Rough figures, taken from calculations and perturbed at random

h-BN (P63/mmc), C on B's site next to a vacancy of N; approximate DFT-HSE06 (remark: C_B–v_N can rearrange into a lower defect); binding energy (> 0 is attractive) for neutral pair from neutral constituents: 2.34 eV
Nb (Im-3m), Co migration by the vacancy mechanism, bcc, on Nb's site, paired with a vacancy of Nb; approximate DFT-r2SCAN; migration barrier for 3D percolation: 1.46 eV
4H-SiC, interstitial F adjacent to Si on the C site; approximate DFT-HSE06; binding energy (> 0 is attractive) for Si$_{\mathrm{C}}^{×}$ + F$_{\mathrm{i}}^{•}$ ⇌ (Si$_{\mathrm{C}}$-F$_{\mathrm{i}}$)$^{•}$: 1.63 eV
monoclinic HfO$_{2}$, vacancy on the O sublattice adjacent to an Al-for-Hf substitution; approximate DFT-HSE06; binding energy (> 0 is attractive) for Al$_{\mathrm{Hf}}^{×}$ + V$_{\mathrm{O}}^{••}$ ⇌ (Al$_{\mathrm{Hf}}$-V$_{\mathrm{O}}$)$^{••}$: 0.85 eV